Properties predicted by machine learning for known or invented materials (not calculations)

formula, space group, case, method, remark, trap level Et − Ev (0/+1) [eV]
Sc2Ge2O7, C2/m, Ga substitutional on Sc, ML-r2SCAN with HSE06 band edges, further charges may be stable, 1.05
Zn8Si8AsP7N8, C2/c, Si vacancy, ML-hybrid DFT (HSE06), further charges may be stable, 0.76
Y4Ga2O9, P2_1/c, interstitial Ga, ML-r2SCAN with HSE06 band edges, further charges may be stable, 4.74
ordered AgSn0.5Ge0.5S2, Pmn2_1, N substitutional on S, ML-hybrid DFT (HSE06), further charges may be stable, 0.13
TlAgTe, Pnma, F substitutional on Te, ML-hybrid DFT (HSE06), further charges may be stable, 0.89
InGa2N3, Cmc2_1, H interstitial, ML-r2SCAN with HSE06 band edges, further charges may be stable, 2.16
BaPbZn2O2Se2, P3m1, O vacancy, ML-r2SCAN with HSE06 band edges, further charges may be stable, 1.38
ordered Hf0.0625Ti0.9375S2, R-3m, antisite Ti on the Hf sublattice, ML-hybrid DFT (HSE06), further charges may be stable, 0.01